Compound, Space group, Theory, Predicted band gap [eV]
ScNi3B2, "Imma, no. 74", ML-DFT-r2SCAN, 0.00